# Output of a DFT surrogate for possibly hypothetical materials (not first-principles results)

With ML-r2SCAN, we obtain for the (001) surface of Pt3BiPSn (space group P21/c) a specific surface energy of 0.74 J m-2.
With ML-r2SCAN+rVV10, we obtain for the AgIn5Hf2B8O24(103) surface (space group P-1, #2) a specific surface energy of 1.12 J m-2.